We used a machine-learned model to estimate what the named method would give for every value below; these are not calculations or measurements. Some random noise has been added.

With exchange and correlation described by ML-predicted r2SCAN, the interface segregation energy for the Mn interstitial at the junction of amorphous Al0.9Mg0.1O1.45 and SiGe(001) (remark: an idealized interface; a learned potential made the glass) is -0.1 eV.
For the segregation energy (dopant energy at the best interface site minus that inside the semiconductor) for vanadium at an interstitial site at the boundary between Si(111) and a film of CuAl (remark: an idealized interface), the ML-predicted r2SCAN value is -2.33 eV.
In ML-predicted r2SCAN, the dopant segregation energy (positive if the dopant prefers the semiconductor interior to every interface site) associated with CuTe on Si(110) with an extra Ta atom between lattice sites at the interface (remark: an idealized interface) is about -2.75 eV.
Note on the WNi4/Si(110) heterointerface hosting an interstitial Pt atom (remark: an idealized interface): interfacial segregation energy (energy at the preferred interface site, taking the semiconductor interior as zero) with ML-predicted r2SCAN is about -2.7 eV.
Property: segregation energy; system: one Se atom in place of a host Si atom at the SiGe(001) face beneath a layer of amorphous La0.9Ga0.1O1.5 (remark: an idealized interface; a learned potential made the glass); ML-predicted r2SCAN value: about -0.6 eV.
Based on ML-predicted r2SCAN, the best-site segregation energy for an interstitial W atom at the interface between Hf and Ge(110) (remark: an idealized interface) is estimated at about -3.6 eV.
For a system consisting of the VGe2/Si(111) interface with interstitial F (remark: an idealized interface), the ML-predicted r2SCAN segregation energy per atom (most stable interface position minus a position inside the semiconductor) is -2.19 eV.
The ML-predicted r2SCAN value of the interface segregation energy for the C_i defect where Ag meets Ge(111) (remark: an idealized interface) is -0.87 eV.
Density functional theory with ML-predicted r2SCAN puts the solute segregation energy (energy with the dopant at its preferred interface site less that with it in the semiconductor) for substitutional Se on the Si site sitting between the amorphous ZrO1.71N0.19 film and the SiGe3(001) surface (remark: an idealized interface; a learned potential made the glass) at -2.33 eV.
ML-predicted r2SCAN predicts the segregation energy per dopant atom for Sn at a site normally held by Si sitting between the amorphous HfO1.22N0.52 film and the SiGe(001) surface (remark: an idealized interface; a learned potential made the glass) to be -0.4 eV.
In the ML-predicted r2SCAN description of a single Mo interstitial placed at the TiCu-on-Ge(001) interface (remark: an idealized interface), the segregation energy per atom (most stable interface position minus a position inside the semiconductor) is about -3.1 eV.
Entry for the Cl interstitial at the interface of Mg (hcp) on Si(110) (remark: an idealized interface): ML-predicted r2SCAN interfacial dopant segregation energy = -4.9 eV.
